These calculated values have been blurred a little, so none is exact.

For the Ga–Ga complex (GaSi–GaSi) in Si, the association energy (energy cost of separating the pair) for Fermi energy at the conduction band edge expected from approximate HSE is about -0.38 eV.
Approximate r²SCAN predicts the migration barrier along [0 0 1] for diffusion of the Sc_Hf-V_Hf complex in HfO₂ (P2₁/c, monoclinic, net charge -5) (remark: The guest and the vacancy have formal charges of one sign, so they may repel, and be kept together only by the definition) to be 2.6 eV.
Applied to the Pd (100)/1L-GaS junction, approximate r²SCAN+rVV10 gives the unrelaxed work of adhesion as about 1.34 J/m².
Approximate r²SCAN metastable E(+3/+2) - E_VBM for the S–Ti complex (SO–TiHf) in monoclinic HfO₂ (P2₁/c): about 0.35 eV.
For the interface of InGaP (In fraction 0.125) with AlAsP (P fraction 0.8125), strained to AlAs₀.₁₈₇₅P₀.₈₁₂₅ (001), the conduction band offset of AlAs₀.₁₈₇₅P₀.₈₁₂₅ with respect to In₀.₁₂₅Ga₀.₈₇₅P expected from approximate HSE06+SOC is about -0.72 eV.
Turning to P212121 As2O5(101) on I-42d AgAlS2(110), the approximate r²SCAN+rVV10 with HSE06 band edges valence band offset of As₂O₅ with respect to AgAlS₂ amounts to about -3.13 eV.
The entry for diffusion of the Hf_La-V_La complex in La₂O₃ (P-3m1, hexagonal, doubly negative) records the approximate r²SCAN migration energy in the (0 0 1) plane as 2.12 eV.
In approximate r²SCAN, the grain boundary segregation energy per defect associated with a Σ5(310) grain boundary in molybdenum with boron segregated to interstitial site 1 is about -4.07 eV.
The approximate r²SCAN+rVV10 work of interfacial separation for the orthorhombic BeSiN₂ (010)/cubic Ca₃BiN (110) interface is 0.91 J/m².
Result for Zn (0001)/cubic perovskite-type KMgF₃ (110), approximate r²SCAN+rVV10 with HSE06 band edges level, φ_Bn: 2.71 eV.
For B on C's site next to N on C's site in 4H-SiC (P63mc), approximate HSE gives the association energy (energy cost of separating the pair) for neutral defects as about 3.05 eV.
The approximate r²SCAN value of the highest saddle-point energy for solute jumps for diffusion of the Cl_O-V_O complex in LaAlO₃ (R-3c, rhombohedral, singly positive) (remark: The final single points moved r2SCAN's barrier by +0.20 eV, so it depends on the k-points, or on which electronic state a run finds) is 3.30 eV.
Approximate r²SCAN predicts the E(-1/-2) - E_VBM for the Li–Na complex (LiZn–NaZn) in ZnO to be 0.26 eV.
Method: approximate r²SCAN; property: unrelaxed W_sep; structure: amorphous ZrO₂ with a crystalline Hf₃TiC₄ overlayer, interfacial oxygen 7 nm⁻² (remark: a learned potential made the glass); value: about 3.53 J/m².
With exchange and correlation described by approximate HSE, the metastable E(+2/+1) - E_VBM for the F–vacancy complex (FO–VO) in rutile TiO₂ (remark: sensitive to the host's soft mode) is 3.46 eV.
For the ZrSe₂/HfSe₂ vdW heterojunction (remark: this method failed a lab check: barrier for holes), we find the approximate r²SCAN+rVV10 with HSE06 band edges valence band offset of HfSe₂ with respect to ZrSe₂ to be -0.01 eV.
We consider the interface of In₀.₃₁₂₅Ga₀.₆₈₇₅As₀.₂₅P₀.₇₅ with AlGaAs (Al fraction 0.625), strained to GaAs (001), for which the approximate HSE06+SOC valence band offset of In₀.₃₁₂₅Ga₀.₆₈₇₅As₀.₂₅P₀.₇₅ with respect to Al₀.₆₂₅Ga₀.₃₇₅As is about -0.17 eV.
